Properties predicted by machine learning (not first-principles results)

When NiMnSO6 in No. 102 is calculated with ML-r²SCAN+U, the Young's modulus is 288 GPa. When ScHfZr2P4 in No. 166 is calculated with ML-DFT (r2SCAN), the Young's modulus is 202 GPa.